Output of a DFT surrogate for possibly hypothetical materials:

Calculations on amorphous Fe₆₂Co₁₄Ga₉P₁₅ with ML-r²SCAN (remark: a learned potential made the glass) yield a ρ of 7.47 g/cm³.

Calculations on amorphous 83Nb₂O₅·17Al₂O₃ with ML-r2SCAN+rVV10 (remark: a learned potential made the glass) yield a ρ of 4.05 g/cm³.

Calculations on amorphous Y47Ti43Ba10 oxide with ML-r2SCAN+rVV10 (remark: a learned potential made the glass) yield a ρ of 4.71 g/cm³.

Calculations on amorphous 88.1SiO₂·8.3MgO·2.1P₂O₅·1.6K₂O with ML-r2SCAN+rVV10 (remark: a learned potential made the glass) yield a ρ of 2.28 g/cm³.